Surrogate-model predictions

compound; symmetry; case; functional; binding energy of the complex (positive means attraction) for neutral defects [eV]
monoclinic hafnium(IV) oxide; P2₁/c; Ti-Nb pair (Ti_Hf–Nb_Hf); ML-HSE06; 0.35